Surrogate-model predictions

Compound & Theory & Remark & Work of separation W$_{sep}$ [J m⁻²] \\
\hline
NbRu(111) (P4/mmm)/NaBr(100) (Fm$\bar{3}$m) interface & ML-estimated r2SCAN+rVV10 & this method failed a lab check: work of separation & 0.92 \\
InBi(001) (P4/nmm)/Co(0001) (P6$_{3}$/mmc) interface & ML-estimated r2SCAN+rVV10 & - & 1.19 \\
K$_{2}$MgH$_{4}$(001) (I4/mmm)/Cu$_{2}$CdSnTe$_{4}$(001) (I$\bar{4}$2m) interface & ML-estimated r2SCAN+rVV10 & - & 0.5 \\
Pd$_{4}$S(100) (P$\bar{4}$2$_{1}$c)/Rh$_{2}$O$_{3}$(010) (Pbcn) interface & ML-estimated r2SCAN+rVV10 & this method failed a lab check: work of separation & 2.38 \\
Ti$_{2}$AlC(0001) (P6$_{3}$/mmc)/Al(111) (Fm$\bar{3}$m) interface & ML-estimated r2SCAN+rVV10 & - & 3.63 \\
Na(110)–C54-structured TiSi$_{2}$(010) interface & ML-estimated r2SCAN+rVV10 & this method has passed no lab check, and failed one on pairs that react & 1.19 \\
NbAu$_{2}$(11$\bar{2}$0) (P6/mmm)/GaP(111)B (F$\bar{4}$3m) interface & ML-estimated r2SCAN+rVV10 & this method failed a lab check: work of separation & 2.29 \\
P63/mmc Ti(0001) on R-3m SrNiF6(11-20) & ML-estimated r2SCAN+rVV10 & this method failed a lab check: work of separation & 6.79 \\
MgSiN$_{2}$(010) (Pna2$_{1}$)/Bi$_{2}$Te$_{2}$Se(0001) (R$\bar{3}$m) interface & ML-estimated r2SCAN+rVV10 & - & 0.4 \\
Cu$_{3}$Sn(001) (Pmmn)/UO$_{2}$F$_{2}$(0001) (R$\bar{3}$m) interface & ML-estimated r2SCAN+rVV10 & this method failed a lab check: work of separation & 0.35 \\
HfSi(001) (Pnma)/YGa$_{2}$(0001) (P6/mmm) interface & ML-estimated r2SCAN+rVV10 & - & 2.16 \\
Hf$_{2}$N$_{2}$S(0001) (P$\bar{3}$m1)/PtO$_{2}$(100) (Pnnm) interface & ML-estimated r2SCAN+rVV10 & - & 2.77 \\
P63/mmc V2AlC(0001) on P6/mmm ScB2(0001) & ML-estimated r2SCAN+rVV10 & - & 6.95 \\
TiSb$_{2}$(101) (I4/mcm)/Bi$_{2}$O$_{2}$Te(112) (I4/mmm) interface & ML-estimated r2SCAN+rVV10 & this method failed a lab check: work of separation & 0.93 \\
SrPd$_{2}$(100) (Fd$\bar{3}$m)/Mg$_{2}$NF(001) (I4$_{1}$/amd) interface & ML-estimated r2SCAN+rVV10 & this method failed a lab check: work of separation & 1.2 \\
TbTe(100) (Fm$\bar{3}$m)/HfB$_{2}$(11$\bar{2}$0) (P6/mmm) interface & ML-estimated r2SCAN+rVV10 & - & 1.87 \\